# Surrogate-model predictions

crystal & symmetry & system & theory & remark & result \\
\hline
LiNbO3-type NiPbO$_3$ & - & - & ML-r2SCAN+U & - & vibrational free energy (298 K) 29 meV/atom \\
Pd3Ge7 & Im-3m & - & ML-r2SCAN meta-GGA & - & vibrational free energy (200 K) -4.3 meV/atom \\
Cs4Ba2RaBr10 & I-42d & - & ML-r2SCAN + SOC & - & conduction spin splitting coefficient α 0.0696 eV Å \\
monoclinic SrY$_4$Sn$_5$ & No. 6 & - & ML-r2SCAN meta-GGA & - & mean sound speed 2.68 km/s \\
tetragonal Zr$_3$Au$_4$Hg & No. 123 & - & ML-r2SCAN meta-GGA & - & interband ε2 (1 eV) 29.5 \\
orthorhombic Ba$_2$Fe$_3$O$_5$ & No. 65 & at 300 K & ML-r2SCAN meta-GGA & - & lattice thermal conductivity (c) 3.50 W/(m K) \\
NbNiRuPt & Pmmm & - & ML-r2SCAN meta-GGA & - & interband ε2 (3 eV) 28.8 \\
B4O5F2 & C2/m & O on B's site, in the growth that favours it most & ML-r2SCAN with HSE06 band edges & further charges may be stable & formation energy with Fermi level at valence band top (charge +1) 2.48 eV \\
hexagonal BaIn$_2$P$_2$ & No. 194 & - & ML-r2SCAN+rVV10 & - & vibrational free energy (200 K) 2.6 meV/atom \\
tetragonal RhVIn$_2$ & No. 123 & - & ML-r2SCAN meta-GGA & - & hydrostatic bulk modulus 120 GPa \\
trigonal FrK$_2$Yb(PO$_4$)$_2$ & No. 164 & - & ML-HSE06 hybrid DFT & - & predicted least direct gap 4.25 eV \\
TbNi5Ge3 & Pnma, No. 62 & - & ML-r2SCAN meta-GGA & 4f moments left out & magnetisation 0.017 T \\